## amorphous C44B44Si12 oxide
ML-r2SCAN with HSE06's shift results
remark: a learned potential made the glass; this method failed a lab check
predicted Tauc bandgap E_g: 6.9 eV

## a-InGeTeSe (atomic ratio In:Ge:Te:Se = 16:24:15:45)
ML-r2SCAN with HSE06's shift results
remark: a learned potential made the glass; this method failed a lab check
predicted Tauc bandgap E_g: 1.0 eV

## a-GeAsSe (atomic ratio Ge:As:Se = 10:45:45)
ML-r2SCAN with HSE06's shift results
remark: a learned potential made the glass; this method failed a lab check
predicted Tauc bandgap E_g: 1.4 eV

## amorphous Mg6Te91Se3
ML-r2SCAN with HSE06's shift results
remark: a learned potential made the glass; this method failed a lab check
predicted Tauc bandgap E_g: 0.5 eV

## a-AlSe (atomic ratio Al:Se = 9:91)
ML-r2SCAN with HSE06's shift results
remark: a learned potential made the glass; this method failed a lab check
predicted Tauc bandgap E_g: 1.4 eV

## a-Hf–Al–Zr–Ta–O (20.5 at.% Hf, 7.5 at.% Al, 4.1 at.% Zr, 2.1 at.% Ta and 65.8 at.% O)
ML-r2SCAN with HSE06's shift results
remark: a learned potential made the glass; this method failed a lab check
predicted Tauc bandgap E_g: 5.2 eV

## a-WSeS (atomic ratio W:Se:S = 43:5:52)
ML-r2SCAN with HSE06's shift results
remark: a learned potential made the glass; this method failed a lab check
predicted Tauc bandgap E_g: 2.3 eV

## a-GeAsSe (atomic ratio Ge:As:Se = 36:15:49)
ML-r2SCAN with HSE06's shift results
remark: a learned potential made the glass; this method failed a lab check
predicted Tauc bandgap E_g: 1.1 eV